Approximate values: calculated results with some random noise added.

Our approximate DFT (r2SCAN) estimate of the upper bound on the migration barrier (in all three dimensions) for Ti hopping between interstitial positions in zircon-type HfSiO4 (I41/amd, q=+2, unpaired electrons: 2) is about 2.42 eV.
Using approximate r2SCAN with HSE06 band edges, we find that the hole barrier for AlGaN2(0001) covered by MoNi4 (remark: this method failed its lab check) is about 2.03 eV.
For reference, the approximate r2SCAN+rVV10 with HSE06 band edges valence offset (film less substrate) for P-1 In4Sn3O12(01-1) on P-3m1 SrMg2N2(0001) is -2.3 eV.
With approximate r2SCAN+rVV10 with HSE06 band edges, the valence offset (film less substrate) for a film of rhombohedral Bi2Te3(0001) on trigonal Ge2Sb2Te5(0001) is -0.60 eV.
Based on approximate r2SCAN+rVV10 with HSE06 band edges, the valence offset (film less substrate) for a film of monoclinic La2SiO5(100) on cubic CsBr(110) is estimated at about 0.4 eV.
System: 4H-SiC(000-1) covered by TaPt3 (remark: this method failed its lab check); functional: approximate r2SCAN with HSE06 band edges; electron barrier: 1.22 eV.
For a complex of a Te substitutional on Sb and an interstitial H atom in zinc-blende GaSb (F-43m) (remark: the host may rearrange around Te_Sb–H_i(0)), the binding energy (positive if they attract) (Fermi level at the valence band's top) expected from approximate hybrid DFT (HSE06) is 0.08 eV.
For the segregation energy (from the interior of In0.25Ga0.75As) of an interstitial copper atom at the interface of In0.25Ga0.75As grown on (001)-oriented GaAs (1.56×10¹⁴ cm⁻²), approximate hybrid DFT (HSE06) yields about 0.11 eV.
[approximate r2SCAN+rVV10 with HSE06 band edges] The hole barrier for monolayer MoSSe (Se side down) on PdBi2 (remark: this method failed a lab check: a barrier's change between two contacts, against spectra) is about 1.42 eV.
Property: binding energy (positive if they attract) (between neutral defects); system: a complex of an Al substitutional on Si and a P substitutional on Si in zircon-type ZrSiO4; approximate hybrid DFT (HSE06) value: 5.1 eV.
